Approximate values from a learned model for materials that may not exist (not first-principles results).

double-layer LiInCl$_4$O$_{12}$; ML-r2SCAN+rVV10 (remark: this method failed a lab check); energy per unit area required to separate the layers: 0.316 J m⁻²
Cmc2$_1$ BaMgF$_4$(010)/Pbcn V$_2$C(110) junction; ML-r2SCAN+rVV10 (remark: this method failed a lab check); work per unit area to separate the interface into two free surfaces: 1.12 J m⁻²
GeMo$_2$N$_4$ [R3m, #160]; ML-PBEsol + spin-orbit coupling; electron-phonon resistivity at 300 K: 39.1 μΩ·cm
Zr$_3$Cu$_4$Si$_2$/Ga$_2$AsSb(001) contact; ML-r2SCAN with HSE06 band edges (remark: this method failed a lab check); electron barrier height: 0.07 eV
Cu$_2$ZnPtO$_4$ (copper zinc platinum oxide) [Cmmm, #65]; ML-GW (G0W0 from r2SCAN); estimated E$_{gap}$: 1.42 eV
Nb, isolated V solute atom; ML-DFT (r2SCAN); impurity solution energy relative to its pure element: 0.25 eV
Na3La8CuNb4O24 [P-1]; ML-hybrid DFT (HSE06); estimated E$_{gap}$: 2.72 eV
β-Al$_{0.25}$In$_{0.25}$Ga$_{1.5}$O$_3$/β-(Al$_x$In$_{1-x}$)$_2$O$_3$ (x = 0.75) interface on β-In$_{0.25}$Ga$_{1.75}$O$_3$(010); an ML model of a dielectric-dependent hybrid + spin-orbit coupling (remark: this method failed a lab check); conduction-band edge of the second layer above that of the first layer: 0.83 eV
TiCr$_2$Ir$_3$ intermetallic [P4/mmm, #123]; ML-DFT (r2SCAN); Drude plasma energy ħΩ_p: 3.93 eV
PdCu$_3$/Cd$_2$SeTe(001) contact; ML-r2SCAN with HSE06 band edges (remark: this method failed a lab check); electron barrier height: 0.07 eV
NbSr on top of HfO$_2$; ML-DFT (r2SCAN) (remark: a learned potential made the glass); unrelaxed W$_{ad}$: 2.55 J m⁻²
Fe13Ge3 [Pm-3m]; ML-DFT (r2SCAN); average linear thermal expansivity at T = 300 K: 13.8 ppm/°C
F$\bar{4}$3m ZnS(110) covered by Pm$\bar{3}$m ScPd$_3$(100); ML-r2SCAN+rVV10 with HSE06 band edges (remark: this method failed a lab check); electron barrier height: 1.36 eV
SrGaBO$_3$F$_2$ [P$\bar{6}$2c, #190], B monovacancy (VB), at the defect's most favorable μ limit; ML-r2SCAN with HSE06 band edges (remark: further charges may be stable); midgap formation energy: 4.32 eV
HgSi$_2$O$_5$ [C2/c, #15]; ML-DFT (r2SCAN); estimated E$_{gap}$: 2.85 eV
Zn$_3$Rh$_2$SnO$_8$ (zinc rhodium tin oxide) [C2/m, #12], (010) surface plane; ML-DFT (r2SCAN); surface energy σ: 1.65 J m⁻²
ordered Mg$_{0.6}$Zn$_{0.4}$Se [I$\bar{4}$m2, #119]; ML-DFT (r2SCAN); average LTC at 300 K excluding isotope scattering, from r2SCAN Boltzmann transport calculations: 12.8 W m-1 K-1
Cs3Ag [P63/mcm]; ML-DFT (r2SCAN); incompressibility: 8.0 GPa
Pt$_2$SnSe$_6$ (platinum tin selenide) [C2/m, #12], (100) surface plane; ML-DFT (r2SCAN); ionization potential (IP): 5.74 eV
MgZn3O4 [Pmn21], interstitial H; ML-r2SCAN with HSE06 band edges (remark: further charges may be stable); charge-state transition level (+1/0) referenced to the VBM: 3.16 eV
Pnma SrCaGe(001) covered by Fm$\bar{3}$m LaTe(100); ML-r2SCAN+rVV10 with HSE06 band edges (remark: this method failed a lab check); electron barrier height: 0.44 eV
Al$_3$Se$_4$ (aluminum selenide) [P$\bar{3}$m1, #164]; ML-r2SCAN+rVV10; incompressibility: 34.3 GPa
Sc$_4$C$_2$As [Cmcm, #63]; ML-DFT (r2SCAN); Drude plasma energy ħΩ_p: 1.46 eV
SrLiAsS$_3$ [P2$_1$/c, #14], As-site C (CAs); ML-r2SCAN with HSE06 band edges (remark: further charges may be stable); charge-state transition level (0/-1) referenced to the VBM: 1.29 eV
Sr0.5Pb0.5TiO3/K0.5Na0.5Nb0.5Sb0.5O3 on LaAl0.5Ga0.5O3(001); an ML model of a dielectric-dependent hybrid + spin-orbit coupling (remark: this method failed a lab check); conduction-band edge of the second layer above that of the first layer: 0.87 eV
amorphous In5Te87Se8; ML-r2SCAN+rVV10 (remark: a learned potential made the glass); E: 19.5 GPa
F$\bar{4}$3m InP(110)/I$\bar{4}$2m Cu$_2$CdSnTe$_4$(101); ML-r2SCAN+rVV10 with HSE06 band edges; valence-band edge of the film above that of the substrate: -0.57 eV
BaLi$_2$O$_2$ (barium lithium oxide) [I4$_1$/amd, #141], Ba self-interstitial ($\mathrm{Ba_{i}}$), at the defect's most favorable μ limit; ML-r2SCAN with HSE06 band edges (remark: further charges may be stable); midgap formation energy: 2.50 eV
BiBO$_3$ [Cm, #8]; ML-r2SCAN and r2SCAN+rVV10; electronic contribution to the dielectric constant: 4.22
Be$_2$VN$_3$ (beryllium vanadium nitride) [Cmc2$_1$, #36], Be monovacancy ($\mathrm{v_{Be}}$); ML-r2SCAN with HSE06 band edges (remark: further charges may be stable); charge-state transition level (0/-1) referenced to the VBM: 0.95 eV
YIn$_3$/H-terminated diamond(110) contact; ML-DFT (r2SCAN); interface energy: -0.20 J m⁻²
In$_{0.5}$Ga$_{0.5}$As$_{0.9375}$Sb$_{0.0625}$/In$_{0.0625}$Al$_{0.25}$Ga$_{0.6875}$As$_{0.4375}$Sb$_{0.5625}$ interface on ZnTe(001); ML-HSE06 + spin-orbit coupling (remark: this method failed a lab check); valence-band edge of the first layer above that of the second layer: -0.16 eV